Rough figures, taken from calculations and perturbed at random

approximate HSE06 gives S on O's site next to Zr on Hf's site in monoclinic HfO2 (space group P21/c) a binding energy of the neutral pair of 0.57 eV.